Estimates, from a fitted model

Table. ML-estimated band gap [electronvolts].
LaBr2.7Cl0.3 is 5.5
InCBr (C2/m) is 2.4
Rb0.2Tl0.8InTe2 is 0.9
Ag6PSe5Cl is 1.6
GaAlTeO6 (P312) is 4.4
ZnCeCuS3 is 1.8
Tm0.05Au0.95Se (C2/m) is 0.8
TlAlS2 is 2.7
CsAg2SbSe3 (P-1) is 1.8
MgBa2Si2V2O12 is 3.1
Sb0.56Bi0.44SI (Pnma) is 1.7
YNaMo2O8 is 3.9
Sr3Bi2Te6 is 0.59
BaHBr0.04Cl0.96 is 4.6
Rb2Co3S4 is 1.2
NaSn0.94Ge0.06P is 1.0
K3Si2As11 is 1.4
CuHfF6 is 4.1
Li24BO39 is 2.4
RbEuS1.8Se0.2 is 1.7
Rb3GdAs2Se4.8S3.2 is 1.9
AgGa3Te5 is 1.2
Ni0.85Ir0.15H2C2Li4 is 1.2
ZnInAsS is 1.5
KZn1.7Ni0.3AlO4 (I-42m) is 3.7
NdCuSe0.03Te0.97O is 2.3
Na0.81Ag0.19In5S8 is 2.1
Mg0.95Ca0.05Cu2O3 is 1.0
Li4Hg3Te4Se is 0.9
Co0.06Cu0.94O is 1.4
Y0.87La0.13TiO3 is 1.1
SrErRbSe3 is 3.1